Estimated by a model fitted to DFT

- rutile-type RuO2(100)/tetragonal Mn3Ga(001): surrogate r2SCAN+rVV10 work of separation 4.1 J/m²
- Pnma HfSi(110) on Fd-3m ZrW2(110): surrogate r2SCAN+rVV10 work of separation 4.8 J/m²